Estimated by a model fitted to DFT

surrogate HSE06 hybrid DFT predicts that P on C's site next to a vacancy of C in 4H-SiC [P63mc] has an E_bind (isolated defects minus complex) for neutral defects of 1.81 eV. ML-predicted HSE06 hybrid DFT gives Fe on Hf's site next to Mg on Hf's site in monoclinic HfO2 [P21/c] (remark: shallow levels aren't counted) a charge-state transition level (0/1-) referenced to the VBM of 1.13 eV.